Machine-learning estimates, not calculations

[estimated HSE06] 3C-SiC, (Si_i–Mo_Si) defect complex (remark: shallow levels aren't counted): trap level Et − Ev (3+/2+) = 0.06 eV
[ML-predicted HSE06] HfO2 (Pca21), W on Hf's site next to interstitial Li (remark: shallow levels aren't counted): trap level Et − Ev (2−/3−) = 5.09 eV
[ML-HSE06] rhombohedral perovskite LaAlO3, (Cl_O–C_Al) defect complex (remark: shallow levels aren't counted): trap level Et − Ev (2+/0) = 4.45 eV
[estimated HSE06] corundum (Al2O3), (O_i–B_Al) defect complex (remark: shallow levels aren't counted): trap level Et − Ev (0/2−) = 4.23 eV